Estimates from a network trained on simulations for real and hypothetical materials

| Compound | Symmetry | Case | Theory | Ionization energy [eV] |
|---|---|---|---|---|
| Na$_2$CsBe$_2$F$_7$(100) | P$\bar{4}$2$_1$m, No. 113 | from the bulk band edges | ML-r2SCAN | 8.2 |
| K$_2$RbIr(CN)$_6$(10$\bar{1}$) | P2$_1$/c, No. 14 | from the bulk band edges | ML-HSE06 | 8.5 |
| Ag$_3$In(PO$_4$)$_2$(112) | C2/m, No. 12 | from the bulk band edges | ML-HSE06 | 7.1 |
| C5H5ZnN5O3 | P-1 | (001) surface, from the bulk band edges | ML-r2SCAN+rVV10 | 6.8 |
| NiBr2 | Fm-3m | (331) surface, from the bulk band edges | ML-HSE06 | 7.4 |
| SrUO$_4$(001) | Pbcm, No. 57 | from the bulk band edges | ML-r2SCAN | 5.2 |
| Rb8GeMo6O24 | C2/m | (110) surface, from the bulk band edges | ML-HSE06 | 7.4 |
| Cs4RhO5 | I4 | (001) surface, from the bulk band edges | ML-r2SCAN | 2.8 |
| GeS$_2$(110) | I$\bar{4}$2d, No. 122 | from the bulk band edges | ML-r2SCAN+rVV10 | 6.7 |
| Mg$_5$Se$_4$O(105) | Immm, No. 71 | from the bulk band edges | ML-HSE06 | 5.4 |
| C$_6$H$_{13}$NO$_2$(01$\bar{1}$) | P1, No. 1 | from the bulk band edges | ML-r2SCAN | 5.8 |
| C14H14N4O3 | P-1 | (312) surface, from the bulk band edges | ML-HSE06 | 5.9 |
| TiSi2O6 | C2/c | (010) surface, from the bulk band edges | ML-r2SCAN | 8.1 |
| BaYAl$_2$BO$_7$(103) | P4/mmm, No. 123 | from the bulk band edges | ML-r2SCAN+U | 6.2 |
| TiCdFe2SO5 | P-3m1 | (0001) surface, from the bulk band edges | ML-r2SCAN | 5.8 |
| SSiO5 | C2/c | (20-1) surface, from the bulk band edges | ML-HSE06 | 11.1 |
| Cd$_3$BeSe$_4$(001) | I$\bar{4}$2m, No. 121 | from the bulk band edges | ML-HSE06 | 5.9 |
| Fr$_2$TeCl$_6$(110) | Fm$\bar{3}$m, No. 225 | from the bulk band edges | ML-r2SCAN+rVV10 | 6.6 |
| PbAlTaO$_5$(001) | C2/c, No. 15 | from the bulk band edges | ML-r2SCAN | 6.5 |
| In$_2$Ga$_4$SnS$_9$(100) | Pnma, No. 62 | from the bulk band edges | ML-HSE06 | 6.3 |
| CuF2 | P42/mnm | (100) surface, from the bulk band edges | ML-r2SCAN+U | 8.0 |
| Sn$_4$MoWO$_{10}$(10$\bar{1}$) | C2/m, No. 12 | from the bulk band edges | ML-HSE06 | 5.7 |
| Na4OBr2 | I4/mmm | (100) surface, from the bulk band edges | ML-r2SCAN | 4.2 |
| MgTaNbO$_6$(001) | P2$_1$2$_1$2, No. 18 | from the bulk band edges | ML-r2SCAN | 8.1 |
| W$_6$OBr$_3$Cl$_7$(10$\bar{1}$4) | R32, No. 155 | from the bulk band edges | ML-HSE06 | 6.6 |
| CrSiF$_6$(023) | P$\bar{1}$, No. 2 | from the bulk band edges | ML-HSE06 | 7.2 |
| BaSrTiF6 | P21/m | (001) surface, from the bulk band edges | ML-r2SCAN+U | 2.8 |
| SrSiO3 | P21/c | (001) surface, from the bulk band edges | ML-r2SCAN | 6.1 |
| Sr12Mo2SO18 | P-42m | (001) surface, from the bulk band edges | ML-HSE06 | 3.4 |
| LaP3O9 | C2221 | (010) surface, from the bulk band edges | ML-r2SCAN | 10.1 |
| C$_{12}$H$_{17}$NS(110) | P2$_1$, No. 4 | from the bulk band edges | ML-r2SCAN+rVV10 | 5.1 |
| SbO(AsO$_4$) | C2/c, No. 15 | (10$\bar{1}$) facet, from the bulk band edges | ML-HSE06 | 10.1 |